Neither calculated nor measured, every value below is a machine-learned model's estimate of what the named method would find. Some random noise has been added.

Turning to the Pb (fcc)/Si(110) interface with the Co interstitial (remark: an idealized interface), the ML-estimated r2SCAN segregation energy per dopant atom amounts to -1.2 eV.
Based on ML-estimated HSE06, the neutral-pair binding energy for the Sc interstitial as a nearest neighbour of the Nb_i defect in ZnTe (F-43m) is estimated at 0.82 eV.
Q: What is the ML-estimated r2SCAN+rVV10 relaxed work of separation for the TiN(001)/Ta2C(01-12) (anti-CdI2 structure) stack with 1.3e15 B atoms per square centimetre between the layers (remark: this method has passed no lab check, and failed one on pairs that react)? A: 2.7 J/m².
This section concerns Y at a site normally held by Ti next to the Br_O substitutional defect in TiO2 (P42/mnm), whose complex binding energy (sum of the two neutral formation energies minus that of the neutral pair) in ML-estimated HSE06 is 2.7 eV.
If ML-estimated r2SCAN is used for the B interstitial placed at the amorphous TiO2-on-Ge(001) interface (remark: an idealized interface; a learned potential made the glass), the resulting best-site segregation energy is -5.3 eV.
